Estimates for ideal, clean interfaces

Task: estimate the surrogate r2SCAN+rVV10 result for a tetragonal V3B2(100)/cubic CsCl(110) junction (remark: this method failed a lab check: work of separation).
Answer: work of separation 1.12 J/m²

Q: What does surrogate r2SCAN+rVV10 give for a hexagonal TiB2(10-11)/C15 LuIr2(110) junction?
A: The work of separation is 4.34 J/m².

Task: estimate the surrogate r2SCAN+rVV10 result for a tetragonal ZrSiS(001)/face-centered cubic Ni(100) junction.
Answer: work of separation 2.6 J/m²

Q: What does surrogate r2SCAN+rVV10 give for a cubic MgAl2O4(110)/orthorhombic LaGaO3(001) junction?
A: The work of separation is 2.85 J/m².

Q: What does surrogate r2SCAN+rVV10 give for a hexagonal InN(11-20)/orthorhombic BaGeO3(001) junction?
A: The work of separation is 0.79 J/m².

Task: estimate the surrogate r2SCAN+rVV10 result for a cubic CuCl(100)/orthorhombic SrH2(100) junction.
Answer: work of separation 1.09 J/m²

Task: estimate the surrogate r2SCAN+rVV10 result for Cmcm VB(111) on R3m KNO3(11-20) (remark: this method failed a lab check: work of separation).
Answer: work of separation 1.23 J/m²

Task: estimate the surrogate r2SCAN+rVV10 result for a cubic CoSi2(110)/cubic NaF(100) junction (remark: this method failed a lab check: work of separation).
Answer: work of separation 0.36 J/m²